Predictions of a model fitted to DFT for real and hypothetical materials.

When orthorhombic Rb₂LiErI₆ (space group Cmc2₁) is calculated with ML-r2SCAN+rVV10, the ε_s is 6.9. When cubic AcSrMgNbO₆ (space group F-43m) is calculated with ML-r2SCAN meta-GGA, the ε_s is 41.4.